ML-DD-RSH-CAM gives interstitial H in CuAlCl4 in P-42c (remark: further charges may be stable) a transition level ε(+1/0) measured from the VBM of 3.14 eV.
ML-r2SCAN with HSE06 band edges gives the Sn self-interstitial in SnO2 (tin dioxide) in P42/mnm (at the chemical potential limit most favorable to the defect) (remark: further charges may be stable) a midgap formation energy of 0.84 eV.
ML-r2SCAN+rVV10 with HSE06 band edges gives an interstitial F atom in Ba3SnP3 in P21/c (at the chemical potential limit most favorable to the defect) (remark: further charges may be stable) a midgap formation energy of 0.80 eV.
ML-r2SCAN+rVV10 predicts that Zr2TeS3O4 in Pnma has an estimated energy band gap of 1.30 eV.